# Predictions of a model fitted to DFT for materials that may not exist

* Si$_{0.625}$Ge$_{0.3125}$Sn$_{0.0625}$/GaAs$_{0.9375}$P$_{0.0625}$ interface on a (001) GaAs substrate: ML-HSE06 + spin-orbit coupling (remark: this method failed a lab check) valence band step from GaAs$_{0.9375}$P$_{0.0625}$ to Si$_{0.625}$Ge$_{0.3125}$Sn$_{0.0625}$ 0.2 eV
* La5Al3Ti3O18 (space group P-1), (011) surface: ML-r2SCAN E$_{vac}$ − E$_{VBM}$ 6.3 eV